Estimates for ideal, clean interfaces

Formula & Functional & Remark & Result \\
\hline
HfGe2(021) on Mo2B(101) & ML-estimated r²SCAN+rVV10 & - & work of separation per unit area 3.4 J/m² \\
Na(110) on PaIr3(100) & ML-estimated r²SCAN+rVV10 & - & work of separation per unit area 1.9 J/m² \\
RbNdS2(10-14) on Nd2S3(101) & ML-estimated r²SCAN+rVV10 & - & work of separation per unit area 0.8 J/m² \\
InVO4(010) on SrY2O4(100) & ML-estimated r²SCAN+rVV10 & - & work of separation per unit area 0.8 J/m² \\
I4/mcm Ta2B(211) on Imm2 Cu2GeTe3(010) & ML-estimated r²SCAN+rVV10 & - & work of separation per unit area 2.3 J/m² \\
Y2C(0001) on Tl(0001) & ML-estimated r²SCAN+rVV10 & - & work of separation per unit area 2 J/m² \\
WC(10-10) on YRh2(111) & ML-estimated r²SCAN+rVV10 & - & work of separation per unit area 3.9 J/m² \\
TiAl(001) on YTaO4(010) & ML-estimated r²SCAN+rVV10 & this method failed a lab check: work of separation & work of separation per unit area 2 J/m² \\
V2C(010) on MgAl2Se4(0001) & ML-estimated r²SCAN+rVV10 & this method failed a lab check: work of separation & work of separation per unit area 1 J/m² \\
Al(001) deposited on CrB-type NbB(010) & ML-estimated r²SCAN+rVV10 & this method has passed no lab check, and failed one on pairs that react & interface separation energy 3.5 J/m² \\
VRh3(111) on Ti3AlC2(0001) & ML-estimated r²SCAN+rVV10 & - & work of separation per unit area 5.3 J/m² \\
LiI(110) on Tb2O2Te(103) & ML-estimated r²SCAN+rVV10 & - & work of separation per unit area 0.5 J/m² \\
YGa2(10-11) on LiBr(100) & ML-estimated r²SCAN+rVV10 & this method failed a lab check: work of separation & work of separation per unit area 0.4 J/m² \\
Sr2Nb5O9(001) on Cr(110) & ML-estimated r²SCAN+rVV10 & - & work of separation per unit area 2.1 J/m² \\
KNdTe2(10-14) on Si3Ge(112) [diamond structure (110)] & ML-estimated r²SCAN+rVV10 & - & work of separation per unit area 0.8 J/m² \\
PtTe(0001) on CsICl2(12-32) & ML-estimated r²SCAN+rVV10 & this method failed a lab check: work of separation & work of separation per unit area 0.2 J/m² \\